WTiRuO6 (P42nm, tetragonal) was studied in ML-r2SCAN+U, where its mh* equals 3.4 m_e. Mn15H19NO4Te (P21, monoclinic) was studied in ML-r2SCAN+rVV10, where its mh* equals 8.5 m_e. HgF2·H2O (P4/nmm) was studied in ML-r2SCAN+rVV10, where its mh* equals 2.08 m_e. Within ML-r2SCAN, LiSiC2 (P-4n2) is found to have a mh* of 1.16 m_e. Within ML-r2SCAN+rVV10, Zn9Se8Cl2 (P-4m2, tetragonal) is found to have a mh* of 0.81 m_e. WPbF6 (R-3, rhombohedral) was studied in ML-r2SCAN+U, where its mh* equals 8.5 m_e. Within ML-r2SCAN+rVV10, Sr2K4SiP4 (Cc, monoclinic) is found to have a mh* of 2.89 m_e. Within ML-r2SCAN, AgGeAuO4 (Imma, orthorhombic) is found to have a mh* of 2.55 m_e. Within ML-r2SCAN, Mg5Li2As2P2S16 (C2221, orthorhombic) is found to have a mh* of 3.2 m_e. ScLaBaSiS2O4 (P-1, triclinic) was studied in ML-r2SCAN+rVV10, where its mh* equals 1.66 m_e. C10H19NO (P21, monoclinic) was studied in ML-r2SCAN+rVV10, without spin-orbit coupling, averaged at 300 K, over all directions, where its direction-averaged hole mass equals 11.8 m_e. Cd7Mg2BaS10 (Pmn21, orthorhombic) was studied in ML-r2SCAN+rVV10, where its mh* equals 1.54 m_e. C12H19FO3 (P1, triclinic) was studied in ML-r2SCAN+rVV10, where its mh* equals 13.5 m_e. Within ML-r2SCAN+U+rVV10, Cs2VBr4F2 (P1) is found to have a mh* of 5.7 m_e. Within ML-r2SCAN, ScKSe2 (P63/mmc, hexagonal) is found to have a mh* of 0.64 m_e. Within ML-r2SCAN+rVV10, TcKCl3 (C2/c, monoclinic) is found to have a mh* of 10.5 m_e. BaPdSc2O6 (P-1) was studied in ML-r2SCAN, where its mh* equals 3.5 m_e. Ca2CrO4(IO3)2·H2O (P21/c) was studied in ML-r2SCAN, where its mh* equals 14.3 m_e. Within ML-r2SCAN+rVV10, Ba2Li3CuSn2S8 (P1) is found to have a mh* of 2.71 m_e. BaMnSb2PdO8 (P-1, triclinic) was studied in ML-r2SCAN+U, where its mh* equals 8.9 m_e. Within ML-r2SCAN, HgLiAsO4 (P21, monoclinic) is found to have a mh* of 3.3 m_e. Fr3PaSe4 (Cmmm) was studied in ML-r2SCAN+rVV10, where its mh* equals 1.05 m_e. Within ML-r2SCAN+rVV10, NaSbOF4 (C2/c, monoclinic) is found to have a mh* of 10.8 m_e. Within ML-r2SCAN+rVV10, C4H6AgN3 (I-42d, tetragonal) is found to have a mh* of 3.9 m_e. Within ML-r2SCAN, Dy4B6O15 (C2/c, monoclinic) is found to have a mh* of 6.3 m_e. GeNbO4 (P21/c, monoclinic) was studied in ML-r2SCAN, where its mh* equals 2.39 m_e. LaNaS2 (R-3m, rhombohedral) was studied in ML-r2SCAN+rVV10, without spin-orbit coupling, averaged at 300 K, over all directions, where its direction-averaged hole mass equals 1.77 m_e. Within ML-r2SCAN+rVV10, BaSrCa2Se4 (P2/m) is found to have a mh* of 0.80 m_e. Within ML-r2SCAN, averaged at 300 K, over all directions, ZrY2O5 (Pnma, orthorhombic) is found to have a direction-averaged hole mass of 2.06 m_e. Within ML-r2SCAN, KAl3H8 (Cmcm) is found to have a mh* of 1.20 m_e. Within ML-r2SCAN, SiV4Se4S4 (R-3, rhombohedral) is found to have a mh* of 4.7 m_e. Within ML-r2SCAN+rVV10, Sn2MgCaS4 (R3m, rhombohedral) is found to have a mh* of 0.43 m_e.